| crystal | theory | equilibrium interfacial distance d0 [angstrom] |
|---|---|---|
| Fe(110) on ZrC(110) | ML-r2SCAN+rVV10 | 1.62 |